ML-r²SCAN shifted to the HSE06 gap gives NaZnRhBr6 [P-31c] a birefringence Δn at 589 nm of 0.074.
ML-r²SCAN shifted to the HSE06 gap predicts that BaMgB2O5 [P21/c] has a birefringence Δn at 589 nm of 0.048.
ML-r²SCAN shifted to the HSE06 gap predicts that Ag3KO8Se2 [#164] has a birefringence Δn at 589 nm of 0.030.
ML-r²SCAN shifted to the HSE06 gap gives Mo2O8Pt [#164] a birefringence Δn at 589 nm of 0.072.
ML-r²SCAN shifted to the HSE06 gap + spin-orbit coupling predicts that F2Ga6O10Sn [#8] has a birefringence Δn at 589 nm of 0.034.
ML-r²SCAN shifted to the HSE06 gap predicts that RaEuCu2Se2F2 [P4mm] has a birefringence Δn at 589 nm of 0.158.
ML-r²SCAN+rVV10 shifted to the HSE06 gap predicts that C7H4O3Pb [#14] has a birefringence Δn at 589 nm of 0.29.
ML-r²SCAN shifted to the HSE06 gap predicts that Mg4OP2 [#139] has a birefringence Δn at 589 nm of 0.048.
ML-r²SCAN shifted to the HSE06 gap predicts that Be2Cs3F40Fr6Ga9 [#166] has a birefringence Δn at 589 nm of 0.0034.
ML-r²SCAN+rVV10 shifted to the HSE06 gap predicts that CsInNpS3 [#63] has a birefringence Δn at 589 nm of 0.79.
ML-r²SCAN+rVV10 shifted to the HSE06 gap gives Bi4Br2O8ScY [#127] a birefringence Δn at 589 nm of 0.108.
ML-r²SCAN shifted to the HSE06 gap + spin-orbit coupling predicts that AcLaRb4Sc2Te8 [#123] has a birefringence Δn at 589 nm of 0.41.